* NbZrSe (P4/nmm): ML-r2SCAN (remark: without LO-TO splitting) highest-frequency Γ mode without LO–TO splitting 255 1/cm